Estimates, from a fitted model

# ML-estimated band gap [eV]; ML-estimated hardness [GPa]; ML-estimated bulk modulus K [GPa]
Pb0.03Ba0.97ZrO3 4.66 9 155
Cu2NiGeSe4 1.12 2.7 66
S2Sb2Se0.75Te0.25 1.20 0.9 30.1
DyNa12P7O25 6.46 3.3 52
B2PSb 1.73 20 143
AgAl0.22Ga0.78S2 2.82 2.5 67
LiCaAs (P4/nmm) 1.74 3.9 45.7
Ba3TlS4Cl (I4/mcm) 2.69 1.7 36.6
Sm0.55Nd0.45FeO3 1.96 9 172
HoBiMo2O9 2.87 4.4 78
Nd4Zr3O12 4.92 10 161
Al2MgTe4 2.67 2.1 32.2
Cr0.96Nb0.04FeBi2O6 (R3c) 2.10 6.2 110
CsPbI0.2Br2.8 (Pnma) 2.32 0.44 14.7
MoSe1.3Te0.7 1.34 2.9 46.1
CsPdCl3 2.19 1.0 14.5
Y4Mg(SbSe5)2 1.14 2.5 54
ZnSnS2 1.88 1.6 40.4
GaIrS3 1.64 6.2 102
Ag2In1.25Al0.75SiSe6 1.97 2.3 39.2
NaP3PbO9 4.93 4.0 51
CrB2(SrO2)6 2.50 5.4 76
ordered ZnGe0.5Si0.5As2 (I-4) 1.49 7.7 73
Ho3In0.95Sc0.05O6 4.63 9 154
CaBaTi2O6 3.43 7.4 143
WS0.1Se1.9 1.63 4.3 52
RbCeZnS3 2.62 1.9 31.2
GdTm2BrO4 5.28 4.7 94
SrIr3.8Rh0.2In2Ge4 0.23 7.0 141
Ga9As7P2 1.70 7.2 77
Bi13O17Br3 2.74 2.0 41.2
Cs2Sr3(P2O7)2 (P2_12_12_1) 6.62 3.5 40.6